Compound & Symmetry & Case & Theory & Migration energy [eV] \\
\hline
rhombohedral CdYPSe & R3m & Cd diffusion via vacancies, ion charge: 2, path: the easiest & ML-r2SCAN+rVV10 on a learned potential's paths & 0.8 \\
fcc magnesium metal & - & migration of the Mg interstitial, path: the easiest & ML-r2SCAN on a learned potential's paths & 0.0 \\
CaP4 & P21/c & Ca migration by the interstitial mechanism, charge: 2, path: the easiest & ML-r2SCAN on a learned potential's paths & 0.7 \\
rhombohedral Y₂MoAl₃ & R3̄m & migration of the Y interstitial, path: the easiest & ML-r2SCAN on a learned potential's paths & 0.6 \\